Approximate values from a learned model.

| Crystal | Symmetry | Theory | Onset of direct absorption at 1 per μm [eV] |
|---|---|---|---|
| CuHMgO5V | No. 19 | ML-r²SCAN shifted to the HSE06 gap | 3.95 |